Approximate values from a learned model (not calculations):

ML-r²SCAN on a learned potential's paths run on O₈Sn₃Zr (space group I-42m, No. 121), Sn diffusion via vacancies, ion charge: 4, path: the easiest finished: activation barrier for hopping = 2.10 eV
ML-r²SCAN+U run on F₃O₁₂Pr₅ (space group P1, No. 1) finished: hole effective mass = 6.0 mₑ
an ML model of a learned potential run on amorphous Al₀.₃₉Si₀.₃₅Y₀.₂₆O₁.₆₇₅ finished: mass density = 3.32 g/cm³
ML-r²SCAN with hybrid band edges run on Si₀.₈Zn₀.₂O₁.₈ deposited on GaN (remark: a learned potential made the glass; this method failed a lab check) finished: conduction band offset (insulator relative to the semiconductor) = 2.99 eV
ML-r2SCAN run on Lu₅Si₃/Ge (110) Schottky junction finished: interfacial energy γ = -0.24 J/m²
ML-r2SCAN run on AlFeO₄Zn (space group Cmcm, No. 63), (100)-oriented surface, from the bulk band edges finished: ionization potential (IP) = 6.43 eV
ML-r²SCAN+rVV10 run on AsCs₂Tl (space group Amm2, No. 38), (110)-oriented surface finished: E_surf = 0.26 J/m²
ML-r2SCAN run on Chevrel phase Mo₆Se₈Yb, (0001)-oriented surface finished: work function Φ = 4.72 eV
ML-r2SCAN run on BaCa₃Mg₈ (space group R3m, No. 160) finished: estimated bandgap = 0.00 eV
ML-r2SCAN run on As₂O₈Ra₃ (space group P-3, No. 147), (0001)-oriented surface, from the bulk band edges finished: ionization potential (IP) = 4.93 eV
ML-r2SCAN run on CaGe₄LaMn₂ (space group C2/m, No. 12) finished: bulk modulus = 65 GPa
ML-r²SCAN+rVV10 run on Bi₃Ca₂ (space group Immm, No. 71) finished: ħω_p = 5.05 eV